Estimates for ideal, clean interfaces

Q: What does ML-r2SCAN+rVV10 give for In (101) on a Tm (10-11) substrate?
A: The work of interfacial separation is 2.3 J m⁻².

Q: What does ML-r2SCAN+rVV10 give for Co2MnSi (110) on a LaRh2 (110) substrate?
A: The work of interfacial separation is 3.5 J m⁻².

Task: estimate the ML-r2SCAN+rVV10 result for Cmce Ga(001) on F-43m AlSb(111)B (remark: this method failed a lab check: work of separation).
Answer: work of interfacial separation 1.3 J m⁻²

Q: What does ML-r2SCAN+rVV10 give for Fd-3m TiW(100) [bcc (100)] on P6/mmm ZrB2(10-11)?
A: The work of interfacial separation is 3.9 J m⁻².

Q: What does ML-r2SCAN+rVV10 give for MnAs (10-10) on a Ga2AsP (100) [zincblende (110)] substrate (remark: this method failed a lab check: work of separation)?
A: The work of interfacial separation is 1.5 J m⁻².

Task: estimate the ML-r2SCAN+rVV10 result for P42/m PdS(101) on Pm-3m Ca3PN(110).
Answer: work of interfacial separation 2 J m⁻²

Q: What does ML-r2SCAN+rVV10 give for ThN (100) on a V (111) substrate?
A: The work of interfacial separation is 3.4 J m⁻².

Task: estimate the ML-r2SCAN+rVV10 result for the MoN (10−10)–RuAl (110) interface (remark: this method has passed no lab check, and failed one on pairs that react).
Answer: work of separation (WoS) 3.3 J m⁻²

Task: estimate the ML-r2SCAN+rVV10 result for SnSb2Te4 (0001) on a CaGeN2 (001) substrate.
Answer: work of interfacial separation 0.6 J m⁻²

Q: What does ML-r2SCAN+rVV10 give for FePt (001) on a LuMg (100) substrate?
A: The work of interfacial separation is 3.9 J m⁻².

Task: estimate the ML-r2SCAN+rVV10 result for Ba2NF (0001) on an Ag2BaSnSe4 (010) substrate.
Answer: work of interfacial separation 0.8 J m⁻²

Task: estimate the ML-r2SCAN+rVV10 result for F-43m AgI(110) on C2/m Ga2O3(100).
Answer: work of interfacial separation 0.2 J m⁻²

Q: What does ML-r2SCAN+rVV10 give for Pm-3m BaMoO3(100) on Fm-3m Ag(111)?
A: The work of interfacial separation is 1.3 J m⁻².

Q: What does ML-r2SCAN+rVV10 give for I4/m Ba2CaWO6(112) on Pm-3m CsBr(110)?
A: The work of interfacial separation is 0.7 J m⁻².

Q: What does ML-r2SCAN+rVV10 give for YIr2 (100) on a ZnO (10-10) substrate (remark: this method failed a lab check: work of separation)?
A: The work of interfacial separation is 2.8 J m⁻².

Q: What does ML-r2SCAN+rVV10 give for SiO2 (001) [I-42d] on a Zr3GeO8 (001) substrate?
A: The work of interfacial separation is 2.7 J m⁻².

Q: What does ML-r2SCAN+rVV10 give for Cs (110) on a BaSnF6 (11-20) substrate (remark: this method failed a lab check: work of separation)?
A: The work of interfacial separation is 0.8 J m⁻².

Q: What does ML-r2SCAN+rVV10 give for Na (110) on a Ge2Sb2Te5 (0001) substrate (remark: this method failed a lab check: work of separation)?
A: The work of interfacial separation is 0.9 J m⁻².

Task: estimate the ML-r2SCAN+rVV10 result for Ta2N (0001) on a CuTe (001) substrate.
Answer: work of interfacial separation 2.1 J m⁻²

Task: estimate the ML-r2SCAN+rVV10 result for Cmcm HfTe5(010) on I4/mmm MoSi2(110).
Answer: work of interfacial separation 0.9 J m⁻²

Q: What does ML-r2SCAN+rVV10 give for CdBr2 (0001) on a NaYS2 (0001) substrate?
A: The work of interfacial separation is 0.3 J m⁻².

Q: What does ML-r2SCAN+rVV10 give for Ti3B4 (001) on a Nb2GaC (0001) substrate?
A: The work of interfacial separation is 3.7 J m⁻².

Task: estimate the ML-r2SCAN+rVV10 result for R-3m Sb(0001) on Pmmn Cu3Sn(021).
Answer: work of interfacial separation 0.8 J m⁻²

Q: What does ML-r2SCAN+rVV10 give for P4mm BaTiO3(100) on P41212 SiO2(100)?
A: The work of interfacial separation is 2.8 J m⁻².